Estimated by a model fitted to DFT

Q: What does ML-predicted r2SCAN give for interstitial Y (Y<sub>i</sub>) diffusion in anatase TiO<sub>2</sub> (#141) (triply positive)?
A: The migration barrier is 1.26 eV.

Task: estimate the ML-HSE06 result for interstitial Ga (Ga<sub>i</sub>) diffusion in zinc-blende ZnSe (#216) (triply positive).
Answer: migration barrier 1.27 eV